Neural-network predictions for materials that may not exist:

- BaSnO3/LaInO3 heterojunction grown on SrZrO3(001): an ML model of a dielectric-dependent hybrid + spin-orbit coupling (remark: this method failed a lab check) band offset VBM(first layer) − VBM(second layer) -0.6 eV
- Ti5Ge3/Ge (110) interface: ML-r2SCAN with HSE06 band edges (remark: this method failed a lab check) electron barrier height 0.5 eV
- La2TiO5 (No. 14): ML-r2SCAN electron band mass 4 m_e
- SrGd9ZnRu2O20 (Iba2): ML-r2SCAN electron band mass 13 m_e
- VCd3Ga8Mo4O24 (No. 2): ML-r2SCAN+U (remark: without LO-TO splitting) maximum zone-center phonon frequency (no LO-TO splitting) 757 cm^-1
- 4H-SiC channel with an amorphous Ti0.8Zn0.2O1.8 dielectric: ML-r2SCAN with hybrid band edges (remark: a learned potential made the glass; this method failed a lab check) conduction band offset (insulator minus the semiconductor) -0.3 eV
- In–Ga–Ge–As glass (27 at.% In, 14 at.% Ga, 15 at.% Ge and 44 at.% As): ML-r2SCAN (remark: a learned potential made the glass) static relative permittivity ε_r 22
- MnPS3 (001) (C2/m) on a CaF2 (110) (Fm-3m) substrate: ML-r2SCAN+rVV10 with HSE06 band edges band offset VBM(film) − VBM(substrate) 2.1 eV
- Gd4CoCd (No. 216): ML-r2SCAN bulk modulus 51 GPa
- La5PtZn4 (No. 123), (0 0 1) surface: ML-r2SCAN surface energy 1.0 J m-2
- Sr2HfS4 (No. 55): ML-r2SCAN+rVV10 electron band mass 0.7 m_e
- Si–Sb–Se glass (6 at.% Si, 89 at.% Sb and 5 at.% Se): ML-r2SCAN+rVV10 (remark: a learned potential made the glass) gravimetric density 5.8 g cm⁻³
- K2ZnCdTe3 (C2/c), K vacancy: ML-r2SCAN with HSE06 band edges (remark: further charges may be stable) charge-state transition level (0/-) referenced to the VBM 0.3 eV
- AlAs1−xPx (x = 0.9375)/Al0.75Ga0.25As0.0625P0.9375 heterojunction grown on GaAs0.8125P0.1875(001): ML-HSE06 + spin-orbit coupling (remark: this method failed a lab check) band offset CBM(second layer) − CBM(first layer) 0.1 eV
- glassy Ta–Si–B–P (74 at.% Ta, 5 at.% Si, 16 at.% B and 5 at.% P): ML-r2SCAN (remark: a learned potential made the glass) formation energy per atom -0.2 eV per atom
- Mo2C (010) (Pbcn) grown on Th (100) (Fm-3m): ML-r2SCAN+rVV10 (remark: this method failed a lab check) W_sep 4.0 J m-2